README: all listed values are machine-learned estimates of what the stated method would give and should not be cited as calculations or measurements. Some random noise has been added.

The surrogate r2SCAN prediction for the segregation energy per dopant atom of the Ir/SiGe(110) interface with a single As atom replacing Si (remark: an idealized interface) is -0.9 eV.
Within surrogate r2SCAN, the interface segregation energy (lowest-energy interface site minus semiconductor bulk site) for the ScAg (relaxed from COD 1509537)/Si(110) interface with Al on the Si sublattice (remark: an idealized interface) comes to -1.0 eV.
[surrogate r2SCAN] The interfacial segregation energy (energy at the preferred interface site, taking the semiconductor interior as zero) for one As atom in place of a host Ge atom at the interface between Sb (arsenic type) and Ge(001) (remark: an idealized interface) is about -1.10 eV.
For an extra Hf atom between lattice sites at the interface of SiGe(001) with an overlayer of amorphous SiO1.22N0.52 (remark: an idealized interface; a learned potential made the glass), the minimum segregation energy (interface minus semiconductor interior, at the most favourable site) at the surrogate r2SCAN level of theory is about -5.3 eV.
According to surrogate r2SCAN, the segregation energy (minimum dopant energy over interface sites minus its energy within the semiconductor) for the O interstitial at an interface site in the amorphous TiO2/Ge(001) stack (remark: an idealized interface; a learned potential made the glass) equals about -1.15 eV.
The surrogate r2SCAN data give the best-site segregation energy (interface minus semiconductor interior) for the Os (hcp)/SiGe(001) heterointerface hosting Be on the Si sublattice (remark: an idealized interface) as -1.5 eV.
For reference, the surrogate r2SCAN segregation energy (negative when the best interface site is more stable than a site inside the semiconductor) for one Li atom in an interstitial position located at the Si(001)/amorphous SiO1.22N0.52 boundary (remark: an idealized interface; a learned potential made the glass) is about -1.59 eV.
For a single Zn interstitial at the junction of Co (hcp) and Ge(110) (remark: an idealized interface), we find the surrogate r2SCAN dopant segregation energy (best interface site relative to the semiconductor interior, negative if the interface is preferred) to be -2.7 eV.
